TiSn2 is known to have a room-temperature ML-estimated stiffness coefficient C12 of 27.3 gigapascals.